* KNbTe2 (space group P-6m2, no. 187), V_Nb defect, in the growth limit that most favours this defect: ML-r2SCAN+rVV10 with HSE06 band edges (remark: further charges may be stable) E_form (E_F at midgap) 1.60 eV
* LuMg6Sc2Ag3Se12 (space group Pmn2_1, no. 31), Ag_Mg defect, in the growth limit that most favours this defect: ML-r2SCAN+rVV10 with HSE06 band edges (remark: further charges may be stable) E_form (E_F at midgap) -0.16 eV
* Ca3ZrGe2O9 (space group P2_1/c, no. 14), Sn_Ca defect, in the growth limit that most favours this defect: ML-r2SCAN with HSE06 band edges (remark: further charges may be stable) E_form (E_F at midgap) 0.75 eV
* FrTmS2 (space group R-3m, no. 166), V_Tm defect, in the growth limit that most favours this defect: ML-r2SCAN+rVV10 with HSE06 band edges (remark: further charges may be stable) E_form (E_F at midgap) 2.76 eV